As<sub>3</sub>K<sub>3</sub>LiSbZn<sub>4</sub> (F-43m, no. 216) | ML-HSEsol | electronic dielectric constant 9.0
Mo, dilute-limit Ba incorporation | ML-r2SCAN | enthalpy of solution from the pure element 6.23 eV
Rb3Co3Bi2As6S3 (R-3m) | ML-r2SCAN+rVV10 | shear modulus μ 30.6 GPa
Zr<sub>3</sub>Ta on a SiO<sub>2</sub> substrate | ML-r2SCAN (remark: a learned potential made the glass) | ideal work of separation with unrelaxed surfaces 3.16 J m⁻²
Br<sub>19</sub>Cs<sub>4</sub>Sb<sub>2</sub>Y<sub>3</sub> (P42<sub>1</sub>2, no. 90) | ML-r2SCAN+rVV10 (remark: without LO-TO splitting) | highest-frequency Γ mode without LO–TO splitting 228 1/cm
YGaO<sub>3</sub>/KNb<sub>0.25</sub>Sb<sub>0.75</sub>O<sub>3</sub> on a (001) SrTiO<sub>3</sub> substrate | an ML model of a dielectric-dependent hybrid + SOC (remark: this method failed a lab check) | conduction band offset ΔE<sub>c</sub> (positive if lower in YGaO<sub>3</sub>) -2.83 eV
Ti3Pd5 on ZnTe(001) | ML-r2SCAN with HSE06 band edges (remark: this method failed a lab check) | Schottky barrier height for electrons 1.22 eV
BeS<sub>3</sub>Ta<sub>4</sub> (P6<sub>3</sub>/mmc, no. 194), (10-10) facet | ML-RPBE | RPBE adsorption energy of OOH 2.50 eV
CrIrMoRh (Pmmm, no. 47) | ML-r2SCAN (remark: without LO-TO splitting) | highest-frequency Γ mode without LO–TO splitting 241 1/cm
amorphous Co66Fe19B15 | ML-r2SCAN (remark: a learned potential made the glass) | ΔE<sub>f</sub> 0.04 eV/atom
GaAs<sub>0.75</sub>Sb<sub>0.25</sub>/Ge<sub>0.875</sub>Sn<sub>0.125</sub> on a (001) GaP substrate | ML-HSE06 + SOC (remark: this method failed a lab check) | conduction band offset ΔE<sub>c</sub> (positive if lower in GaAs<sub>0.75</sub>Sb<sub>0.25</sub>) -0.32 eV
SrWS4 (P2/c), (011) surface, from the bulk band edges | ML-HSE06 | ionization energy 6.31 eV
Co<sub>7</sub>Sb<sub>10</sub>Sc<sub>5</sub>Zr<sub>7</sub> (P-62m, no. 189) | ML-r2SCAN | unscreened plasma frequency 1.52 eV
wolframite InNbO<sub>4</sub>(010) contacted by tetragonal MoSi<sub>2</sub>(001) | ML-r2SCAN+rVV10 with HSE06 band edges (remark: this method failed a lab check) | Schottky barrier height for electrons 0.63 eV
EuPdIn (Pnma) | ML-r2SCAN | formation enthalpy -0.80 eV/atom
a-(SiO<sub>2</sub>)<sub>0.85</sub>(TiO<sub>2</sub>)<sub>0.15</sub> | an ML model of a learned potential | density 2.28 g/cm^3